Estimates, from a fitted model

For each compound: ML-estimated Debye θ [K]; ML-estimated shear modulus G [GPa]
CoZrSi₂: 550, 105
Cr₂TlSe₂: 181, 18.9
Al₂CsAs₂: 236, 22.0
MgCsF₃: 324, 26.6
Mo4Pt2Bi8: 143, 22.6
V₆LuSi₆: 621, 118
Ca₃IrB₃N₃: 469, 63
ZrCl₀.₄₆₅Br₂.₆₃₅: 148, 8.9
CdSr₂Sb₂: 211, 21.4
O₃Nb₂: 504, 88
Cd₂Ba₂PCl₅: 205, 16.7
Bi₂Pt₂Yb: 151, 26.2
NiTaGe: 343, 81
Bi₀.₈Sb₀.₂K (P6₃/mmc, #194): 131, 7.7
TaSn₀.₂₅Sr₀.₇₅S₂: 284, 47.2